| crystal | space group | method | remark | result |
|---|---|---|---|---|
| Ir₃Zn/a-ZrO₂ gate stack | - | ML-r2SCAN | a learned potential made the glass; this method failed a lab check | metal gate effective work function 4.53 eV |
| interface of CdS₀.₀₆₂₅Se₀.₃₁₂₅Te₀.₆₂₅ with GaSb on a (001) CdTe substrate | - | ML-HSE06+SOC | this method failed a lab check | valence band discontinuity ΔEv (positive if higher in CdS₀.₀₆₂₅Se₀.₃₁₂₅Te₀.₆₂₅) -0.94 eV |
| Rb2BaPa2S7 | I4/mmm | ML-r2SCAN+rVV10 | - | formation energy -1.92 eV/atom |
| MgGaAsTe | Pca21 | ML-r2SCAN+rVV10 | without LO-TO splitting | maximum zone-center phonon frequency (no LO-TO splitting) 293 cm-1 |